Surrogate-model predictions

{"formula": "rock salt-type HfC(001) with a TiAl(101) overlayer", "xc": "estimated r²SCAN+rVV10", "remark": "this method has passed no lab check, and failed one on pairs that react", "work of separation [J/m²]": 2.5}
{"formula": "hexagonal WS2(0001) covered by α-Ti3AlC2(0001)", "xc": "estimated r²SCAN+rVV10", "remark": "this method failed a lab check: work of separation", "work of separation [J/m²]": 2.42}
{"formula": "monoclinic HfTe3(001) covered by TaN(10-10) [P-6m2]", "xc": "estimated r²SCAN+rVV10", "work of separation [J/m²]": 0.54}
{"formula": "Pbcm TlF(100) on R3c BiAlO3(11-20)", "xc": "estimated r²SCAN+rVV10", "work of separation [J/m²]": 0.4}
{"formula": "rhombohedral Fe2O3(0001) covered by pyrite-type PdAs2(111)", "xc": "estimated r²SCAN+rVV10", "remark": "this method failed a lab check: work of separation", "work of separation [J/m²]": 1.46}
{"formula": "rock-salt InTe(100) covered by B2 TiRe(100)", "xc": "estimated r²SCAN+rVV10", "work of separation [J/m²]": 2.86}
{"formula": "cubic La2Hf2O7(110) covered by hexagonal Co(0001)", "xc": "estimated r²SCAN+rVV10", "remark": "this method failed a lab check: work of separation", "work of separation [J/m²]": 0.83}
{"formula": "Pnma NiSi(001) on P-62m Pd2Si(10-10)", "xc": "estimated r²SCAN+rVV10", "work of separation [J/m²]": 3.11}
{"formula": "monoclinic MgV2O6(10-1) covered by monoclinic Nb2Se(100)", "xc": "estimated r²SCAN+rVV10", "remark": "this method failed a lab check: work of separation", "work of separation [J/m²]": 2.31}
{"formula": "Immm Nb3B4(001) on P42/mnm ZnSb2O6(100)", "xc": "estimated r²SCAN+rVV10", "remark": "this method failed a lab check: work of separation", "work of separation [J/m²]": 3.81}
{"formula": "R-3c LaAlO3(11-20) on I41/amd ThSiO4(110)", "xc": "estimated r²SCAN+rVV10", "work of separation [J/m²]": 2.11}
{"formula": "monoclinic Pt6Si5(001) covered by perovskite Ti3AlC(111)", "xc": "estimated r²SCAN+rVV10", "work of separation [J/m²]": 4.35}
{"formula": "Im-3m W(110) on Cmmm Nb5B6(010)", "xc": "estimated r²SCAN+rVV10", "work of separation [J/m²]": 5.09}
{"formula": "trigonal BeF2(10-10) covered by cubic LaNi2(111)", "xc": "estimated r²SCAN+rVV10", "remark": "this method failed a lab check: work of separation", "work of separation [J/m²]": 1.24}
{"formula": "hexagonal Hf(10-10) covered by Td-WTe2(001)", "xc": "estimated r²SCAN+rVV10", "work of separation [J/m²]": 1.55}
{"formula": "trirutile Bi2MgO6(110) covered by CaFe2O4-type SrIn2O4(001)", "xc": "estimated r²SCAN+rVV10", "work of separation [J/m²]": 1.57}
{"formula": "cubic YIr2(110) covered by fcc Ag(111)", "xc": "estimated r²SCAN+rVV10", "work of separation [J/m²]": 2.61}
{"formula": "CsCl-type NdHg(111) covered by cubic ZrN(100)", "xc": "estimated r²SCAN+rVV10", "work of separation [J/m²]": 1.57}
{"formula": "cubic K2SnCl6(111) covered by hexagonal Ho(0001)", "xc": "estimated r²SCAN+rVV10", "remark": "this method failed a lab check: work of separation", "work of separation [J/m²]": 1.84}
{"formula": "fluorite-type NiSi2(111) with a Cu3Au(111) overlayer", "xc": "estimated r²SCAN+rVV10", "remark": "this method has passed no lab check, and failed one on pairs that react", "work of separation [J/m²]": 2.59}
{"formula": "Cmcm ZrTe5(010) on P63/mmc Ti3AlC2(0001)", "xc": "estimated r²SCAN+rVV10", "work of separation [J/m²]": 2.39}
{"formula": "hexagonal Ti5Si3(10-11) covered by orthorhombic ScSi(010)", "xc": "estimated r²SCAN+rVV10", "work of separation [J/m²]": 2.8}
{"formula": "orthorhombic InGaN2(100) [wurtzite (11-20)] covered by rhombohedral Ba3Nb2O8(0001)", "xc": "estimated r²SCAN+rVV10", "work of separation [J/m²]": 0.77}
{"formula": "monoclinic MoO2(10-1) covered by cubic Ir(111)", "xc": "estimated r²SCAN+rVV10", "work of separation [J/m²]": 2.49}